These calculated values have been blurred a little, so none is exact

## gallium oxide in C2/m, Fe_i migration, β-phase, q=+2, unpaired electrons: 4
approximate DFT (r2SCAN) results
migration barrier (along [0 1 0]): 0.23 eV

## aluminum nitride, Ga_Al–Zr_Al
approximate hybrid DFT (HSE06) results
binding energy (positive if they attract) (Fermi level at the conduction band's bottom): -0.09 eV

## indium oxide in Ia-3, interstitial vanadium diffusion, bixbyite, q=+3, unpaired electrons: 2
approximate DFT (r2SCAN) results
migration barrier (in all three dimensions): 1.23 eV

## diamond-cubic Ge in Fd-3m, C on Ge's site next to N on Ge's site
approximate hybrid DFT (HSE06) results
binding energy (positive if they attract) (Fermi level at the conduction band's bottom): 0.89 eV

## zinc-blende SiGe in F-43m, P on Si's site next to a vacancy of Si, an ordered alloy
approximate hybrid DFT (HSE06) results
remark: P_Si–v_Si(+1) can rearrange into a lower defect; P_Si–v_Si can rearrange into a lower defect; P_Si(+1) can rearrange into a lower defect
binding energy (positive if they attract) (Fermi level at the valence band's top): -0.1 eV

## monoclinic hafnium oxide, C_O–Cu_i
approximate hybrid DFT (HSE06) results
remark: C_O–Cu_i(+7) may not be converged; C_O–Cu_i(+5) may not be converged; a level of C_O–Cu_i may be missing
transition level above valence band (+7/+5): 1.73 eV

## beryllium oxide in P63mc, Be-vacancy-assisted migration of Be-site Ni, wurtzite, q=-2, unpaired electrons: 2
approximate DFT (r2SCAN) results
migration barrier (within the (0 0 1) plane): 1.94 eV

## monoclinic zirconia, Si_Zr–V_O
approximate hybrid DFT (HSE06) results
binding energy (positive if they attract) (between neutral defects): 0.94 eV

## rhombohedral perovskite lanthanum aluminate, Hf_Al–Sr_La
approximate hybrid DFT (HSE06) results
binding energy (positive if they attract) (Hf_Al(+1) + Sr_La(-1) → Hf_Al–Sr_La(0)): 0.19 eV

## rutile SnO2 in P42/mnm, Ga on Sn's site next to interstitial H
approximate hybrid DFT (HSE06) results
binding energy (positive if they attract) (Ga_Sn(0) + H_i(+1) → Ga_Sn–H_i(+1)): 0.2 eV

## ordered Hf0.5Zr0.5O2 in Pc, Ti_i migration, ordered ferroelectric, q=+2, unpaired electrons: 2
approximate DFT (r2SCAN) results
remark: r2SCAN's barrier changed by +0.37 eV from the smaller supercell to the larger, so it may not be converged in the cell's size; If the spin changes on the way, to 0 unpaired electrons, the barrier in r2SCAN could be as low as 2.49 eV; If the spin changes on the way, to 0 unpaired electrons, the barrier in HSE06 could be as low as 2.69 eV
migration barrier (along [1 0 0]): 2.98 eV

## YF3 in Pnma, Ge migration by the interstitial mechanism, orthorhombic, charge +4
approximate DFT (r2SCAN) results
migration barrier (along [0 1 0]): 2.02 eV

## cubic diamond (carbon), As_C–Mg_C
approximate hybrid DFT (HSE06) results
binding energy (positive if they attract) (Fermi level at the conduction band's bottom): 1.94 eV

## h-BN in P63/mmc, Mg on B's site next to N on B's site
approximate hybrid DFT (HSE06) results
remark: Mg_B–N_B(-2) has rearranged away from the named sites; some electrons of Mg_B–N_B(-2) may be the host's own; the host may rearrange around Mg_B–N_B(-2); the host may rearrange around N_B(-1)
binding energy (positive if they attract) (Mg_B(-1) + N_B(-1) → Mg_B–N_B(-2)): 0.41 eV

## zinc oxide, Li_Zn–N_O
approximate hybrid DFT (HSE06) results
remark: the host may rearrange around Li_Zn–N_O(+2)
transition level above valence band (+2/-1): 1.49 eV

## silicon, C_Si–Te_Si
approximate hybrid DFT (HSE06) results
binding energy (positive if they attract) (between neutral defects): 0.87 eV